# Machine-learning estimates for known or invented materials

VBa$_{3}$BS$_{7}$ [#62], T = 300 K
functional: ML-r2SCAN+rVV10
isotopically pure lattice thermal conductivity: 0.81 W/(m K)

TaMgLaBaO$_{6}$ [#216], T = 300 K
functional: ML-r²SCAN
isotopically pure lattice thermal conductivity: 2.98 W/(m K)

V9Sb7O32 [P-1], at 300 K
functional: ML-r2SCAN+U
isotopically pure lattice thermal conductivity: 6.3 W/(m K)

ordered Ba$_{0.75}$Sr$_{0.25}$ReO$_{3}$ [#8], T = 300 K
functional: ML-r2SCAN+U
isotopically pure lattice thermal conductivity: 4.0 W/(m K)

NaKGeO$_{3}$ [#33]
functional: ML-r²SCAN
mean lattice thermal conductivity with one isotope of each element at 300 K by the Boltzmann equation in r2SCAN: 1.56 W/(m K)

MnGeN$_{2}$ [#33], T = 300 K
functional: ML-r²SCAN
isotopically pure lattice thermal conductivity: 48 W/(m K)

Pd$_{3}$Ca$_{2}$O$_{8}$ [#166], T = 300 K
functional: ML-r²SCAN
isotopically pure lattice thermal conductivity: 26.6 W/(m K)

PtP$_{2}$ [#96], T = 300 K
functional: ML-r²SCAN
isotopically pure lattice thermal conductivity: 60 W/(m K)

Ga$_{2}$BeSe$_{4}$ [#82], temperature: 300
functional: ML-r²SCAN
mean lattice thermal conductivity with one isotope of each element at 300 K by the Boltzmann equation in r2SCAN: 12.4 W/(m K)

CrGaMn$_{2}$S$_{4}$ [#11], T = 300 K
functional: ML-r²SCAN
isotopically pure lattice thermal conductivity: 1.82 W/(m K)

CdCa$_{3}$Te$_{4}$ [#166], temperature: 300
functional: ML-r²SCAN
mean lattice thermal conductivity with one isotope of each element at 300 K by the Boltzmann equation in r2SCAN: 1.70 W/(m K)

ordered MgSe$_{0.2}$S$_{0.8}$ [#82], temperature: 300
functional: ML-r²SCAN
mean lattice thermal conductivity with one isotope of each element at 300 K by the Boltzmann equation in r2SCAN: 18.3 W/(m K)